Surrogate-model predictions

We ran estimated r2SCAN+rVV10 on Pnma Pd3B (001) on top of C2/m SrBi2O4 (100) (remark: this method failed a lab check: work of separation) and found that its work of separation is 0.7 J/m². When R-3c Ti2O3(0001) on P63/mmc WB2(0001) is calculated with estimated r2SCAN+rVV10, the work of separation is 2.9 J/m². When R-3m KSmS2(10-11) on C2/m As2Te3(001) is calculated with estimated r2SCAN+rVV10, the work of separation is 0.3 J/m². When R-3 Pd20Te7 (11-20) on top of Fm-3m NiSi2 (111) is calculated with estimated r2SCAN+rVV10, the work of separation is 2.7 J/m². When P21/m MoTe2 (001) on top of Pmn21 Cu2MgSiSe4 (110) is calculated with estimated r2SCAN+rVV10 (remark: this method failed a lab check: work of separation), the work of separation is 0.3 J/m². We ran estimated r2SCAN+rVV10 on a TiAl (101) coating on Si3N4 (0001) (β-silicon nitride type) (remark: this method failed its lab check) and found that its work of separation is 2.9 J/m². When Fm-3m GdSb (100) on top of P63/mmc MoTe2 (0001) is calculated with estimated r2SCAN+rVV10 (remark: this method failed a lab check: work of separation), the work of separation is 0.7 J/m². We ran estimated r2SCAN+rVV10 on I4/mmm WSi2 (110) on top of P63/mmc SrAgP (10-12) (remark: this method failed a lab check: work of separation) and found that its work of separation is 1.8 J/m².